formula & symmetry & functional & bulk modulus B [GPa] \\
\hline
Au2CoNi & P4/mmm & ML-r2SCAN & 165 \\
CaFe3Hg3PdF16 & P-1 & ML-r²SCAN+U+rVV10 & 49 \\
Li2Sr2HfSe5 & C2/m & ML-r2SCAN & 44 \\
CuZn2 & P-1 & ML-r2SCAN & 116 \\
YRh4Ni4 & P42/nmc & ML-r2SCAN & 192 \\
C12H12CaN10O2 & P21/c & ML-r²SCAN+rVV10 & 21 \\
C14H22O4 & P21 & ML-r²SCAN+rVV10 & 12 \\
Sr3La3Sb8Ir8 & Immm & ML-r2SCAN & 108 \\
Sc6Cu5Se & C2/m & ML-r2SCAN & 89 \\
AsTiTaO6 & P-31c & ML-r²SCAN+U & 122 \\
C16H4Te2S2F6 & P-1 & ML-r²SCAN+rVV10 & 11 \\
CeMn2Co2Pt8 & R-3m & ML-r2SCAN & 183 \\
TiPtCuGa & F-43m & ML-r2SCAN & 180 \\
YCr(BF4)2 & C2/m & ML-r²SCAN+U & 34 \\
Mg8Ti4AgPd3Au2 & Cmce & ML-r2SCAN & 88 \\
Sc2CuNi3 & P4mm & ML-r2SCAN & 133 \\
Ba7AgV2O2 & I4/mmm & ML-r²SCAN+rVV10 & 28 \\
SrRh6SiTi3 & P-6m2 & ML-r2SCAN & 179 \\
V5CoPt4 & P4/mmm & ML-r2SCAN & 214 \\
NbOI3 & C2 & ML-r²SCAN+rVV10 & 12 \\
TeNiCoZn & I-4m2 & ML-r2SCAN & 65 \\
Sr2RhAgFe & P4/m & ML-r2SCAN & 45 \\
YSr3Pd4 & P4/mmm & ML-r2SCAN & 54 \\
Hf2Ir2Au & P4/mbm & ML-r2SCAN & 199 \\